# Properties predicted by machine learning for materials that may not exist (not first-principles results)

ML-r²SCAN + spin-orbit coupling run on orthorhombic CsRb4Y3UAs2S12 [Pbam, orthorhombic] finished: valence-band linear Rashba/Dresselhaus spin-splitting coefficient = 0.0000 eV Å
ML-r²SCAN + spin-orbit coupling run on monoclinic strontium hafnium telluride SrHfTe3 [C2, monoclinic] finished: valence-band linear Rashba/Dresselhaus spin-splitting coefficient = 0.3658 eV Å
ML-r²SCAN + spin-orbit coupling run on rhombohedral potassium silver selenide K3AgSe2 [R-3c, rhombohedral] finished: valence-band linear Rashba/Dresselhaus spin-splitting coefficient = 0.0000 eV Å
ML-r²SCAN + spin-orbit coupling run on monoclinic NbOBr3 [C2/m, monoclinic] finished: valence-band linear Rashba/Dresselhaus spin-splitting coefficient = 0.0000 eV Å
ML-r²SCAN + spin-orbit coupling run on rhombohedral sodium calcium lanthanum telluride NaCa2LaTe4 [R3c, rhombohedral] finished: valence-band linear Rashba/Dresselhaus spin-splitting coefficient = 0.0899 eV Å
ML-r²SCAN + spin-orbit coupling run on orthorhombic lithium lanthanum selenide LiLaSe2 [Pmmn, orthorhombic] finished: valence-band linear Rashba/Dresselhaus spin-splitting coefficient = 0.0000 eV Å
ML-r²SCAN + spin-orbit coupling run on monoclinic Ca3Ge2O7 [P21/c, monoclinic] finished: valence-band linear Rashba/Dresselhaus spin-splitting coefficient = 0.0000 eV Å
ML-r²SCAN + spin-orbit coupling run on monoclinic ordered Rb0.5K1.5TlCl3 [C2/m, monoclinic] finished: valence-band linear Rashba/Dresselhaus spin-splitting coefficient = 0.0000 eV Å
ML-r²SCAN + spin-orbit coupling run on AgYOSe [P4/nmm] finished: valence-band linear Rashba/Dresselhaus spin-splitting coefficient = 0.0000 eV Å
ML-r²SCAN + spin-orbit coupling run on rhombohedral ordered Cs0.8Rb0.2H [R-3m, rhombohedral] finished: valence-band linear Rashba/Dresselhaus spin-splitting coefficient = 0.0000 eV Å
ML-r²SCAN + spin-orbit coupling run on monoclinic RhI2Br [C2/m, monoclinic] finished: valence-band linear Rashba/Dresselhaus spin-splitting coefficient = 0.0000 eV Å
ML-r²SCAN + spin-orbit coupling run on trigonal strontium ruthenium hydride Sr3Ru2H12 [P-3m1, trigonal] finished: valence-band linear Rashba/Dresselhaus spin-splitting coefficient = 0.0000 eV Å
ML-r²SCAN + spin-orbit coupling run on monoclinic CsNaHfFe6O12 [P21, monoclinic] finished: valence-band linear Rashba/Dresselhaus spin-splitting coefficient = 0.0760 eV Å
ML-r²SCAN + spin-orbit coupling run on tetragonal ordered RbI0.25Br0.75 [I4/mmm, tetragonal] finished: valence-band linear Rashba/Dresselhaus spin-splitting coefficient = 0.0000 eV Å
ML-r²SCAN + spin-orbit coupling run on trigonal Al4C2O7 [P-3m1, trigonal] finished: valence-band linear Rashba/Dresselhaus spin-splitting coefficient = 0.0000 eV Å
ML-r²SCAN + spin-orbit coupling run on trigonal ordered Cs1.5K0.5TeO4 [P-3m1, trigonal] finished: valence-band linear Rashba/Dresselhaus spin-splitting coefficient = 0.0000 eV Å
ML-r²SCAN + spin-orbit coupling run on C14Cl26CdF2O14S2 [P-1] finished: valence-band linear Rashba/Dresselhaus spin-splitting coefficient = 0.0000 eV Å
ML-r²SCAN + spin-orbit coupling run on orthorhombic ordered Ba0.5Ca0.5Se0.5Te0.5 [Cmcm, orthorhombic] finished: valence-band linear Rashba/Dresselhaus spin-splitting coefficient = 0.0000 eV Å
ML-r²SCAN + spin-orbit coupling run on RbK4GaO4 [Pbca] finished: valence-band linear Rashba/Dresselhaus spin-splitting coefficient = 0.0000 eV Å
ML-r²SCAN + spin-orbit coupling run on C16H16O4Se [P-1] finished: valence-band linear Rashba/Dresselhaus spin-splitting coefficient = 0.0000 eV Å
ML-r²SCAN + spin-orbit coupling run on rhombohedral lanthanum thallium hafnium oxide La3TlHf4O14 [R-3m, rhombohedral] finished: valence-band linear Rashba/Dresselhaus spin-splitting coefficient = 0.0000 eV Å
ML-r²SCAN + spin-orbit coupling run on monoclinic RbSiTe3 [Cc, monoclinic] finished: valence-band linear Rashba/Dresselhaus spin-splitting coefficient = 0.1656 eV Å
ML-r²SCAN + spin-orbit coupling run on orthorhombic francium sodium magnesium fluoride FrNa2MgF5 [Immm, orthorhombic] finished: valence-band linear Rashba/Dresselhaus spin-splitting coefficient = 0.0000 eV Å
ML-r²SCAN + spin-orbit coupling run on orthorhombic silver aluminum hafnium sulfide AgAlHfS4 [Imma, orthorhombic] finished: valence-band linear Rashba/Dresselhaus spin-splitting coefficient = 0.0000 eV Å